1. barium ruthenium platinum boride Ba3RuPt6B2 (R-3m, rhombohedral): ML-r2SCAN meta-GGA formation energy from the elements -0.62 eV atom⁻¹